Machine-learning estimates for materials that may not exist

Cd3Ga2As2Se2S (space group Cm), Cr(Ga) defect, at the allowed chemical potentials that minimize its formation energy / ML-r2SCAN with HSE06 band edges (remark: further charges may be stable) / formation energy with Fermi level in mid gap 1.34 eV
Sm3Cu3Te3SO2 (space group Imm2) / ML-r2SCAN+rVV10 / mean lattice thermal conductivity with one isotope of each element at 300 K by the Boltzmann equation in r2SCAN 1.26 W/(m K)